Estimates for ideal, clean interfaces

compound	method	remark	work of separation [J/m²]
Pm-3m RuAl(110) on P6/mmm TiB2(10-12)	ML-r²SCAN+rVV10	-	4.29
Pm-3m KMgF3(100) with a F-43m TmNiSb(100) overlayer	ML-r²SCAN+rVV10	-	0.72
Cmcm YGe3(010) on I4/m Zr5Te4(100)	ML-r²SCAN+rVV10	-	0.94
P4/mmm MnPt(001) on P-4m2 AlInAs2(112) [zincblende (110)]	ML-r²SCAN+rVV10	this method failed a lab check: work of separation	2.2
Pm-3m HoHg(110) with a Cmcm CaTi2O4(021) overlayer	ML-r²SCAN+rVV10	-	2.78
Cmcm HfGe2(010) with a P63mc Ru7B3(0001) overlayer	ML-r²SCAN+rVV10	-	4.32
P63/mmc Dy(10-10) with a Pnma TiSi(001) overlayer	ML-r²SCAN+rVV10	-	2.76
R-3m MgCN2(01-12) with a P63/mmc WS2(0001) overlayer	ML-r²SCAN+rVV10	-	0.33
P21/m Pt6Si5(001) with a P21212 Pd7Se4(110) overlayer	ML-r²SCAN+rVV10	-	2.42
P-3m1 CaMg2As2(10-11) with a Cmce Ga(100) overlayer	ML-r²SCAN+rVV10	this method failed a lab check: work of separation	0.84
P-3m1 MgAl2C2(0001) with a P63/mmc AuSn(10-10) overlayer	ML-r²SCAN+rVV10	this method failed a lab check: work of separation	1.03
I4/m Hf5Te4(110) with a C2/m NbTe2(10-1) overlayer	ML-r²SCAN+rVV10	-	0.75